Estimates, from a fitted model

ML-estimated band gap [eV]:
GaAs0.9Sb0.1 | 1.1
SrCa7Fe4O14 | 2.2
Co(CN)2 | 3.4
CuFe0.89Mn0.11O2 | 1.3
Dy2Hf2S0.3Mo6.7O28 | 3.2
CuFe0.97Mn0.03O2 | 1.3
hexagonal MgScSi4N7 (space group P63mc) | 5.0
Mo0.2W0.8Se2 (space group P63/mmc) | 1.6